Crystal; Symmetry; Functional; Absorptive part of the interband relative permittivity at 1 eV
ZrSr3Mg2 intermetallic; #99; ML-r2SCAN; 30.8
Al16Zn7BPdRh7; Cmme; ML-r2SCAN; 30.5
aluminum germanide (Al5Ge); #5; ML-r2SCAN; 86
Zr6CuAl2; P-62m; ML-r2SCAN; 24.1
Al6ZnNiB3Rh2; Cm; ML-r2SCAN; 27.8
Ru5Ni3 intermetallic; #191; ML-r2SCAN; 89
MgHf2Rh4Zn intermetallic; #166; ML-r2SCAN; 50.3
Rh2PdAlB; P-4m2; ML-r2SCAN; 32.0
ScAgO; P4/nmm; ML-r2SCAN; 13.0
DyY3Bi6Sb2S4; #127; ML-r2SCAN; 16.2
titanium palladium gold oxide (TiPd3AuO5); #193; ML-r2SCAN; 7.1
CaLaZnIn intermetallic; #216; ML-r2SCAN; 27.5
barium strontium rhodium nitride (BaSr6Rh2N7); #12; ML-r2SCAN; 2.72
MoRuIrPt intermetallic; #36; ML-r2SCAN; 60
SrHfGa2Al2 intermetallic; #164; ML-r2SCAN; 19.9
CaY6Ti6 intermetallic; #166; ML-r2SCAN; 35.9